Machine-learning estimates, not calculations

Fe on Hf's site next to interstitial H in monoclinic HfO2 (P21/c) was studied in ML-HSE06, where its binding energy evaluated at the host's own trapped hole's level equals -0.09 eV.
Within estimated HSE06 hybrid DFT, the complex formed by a vanadium interstitial defect and a Lu-on-Y substitution in cubic yttria (Ia-3) is found to have a pair binding energy (neutral defects, positive means attraction) of 0.17 eV.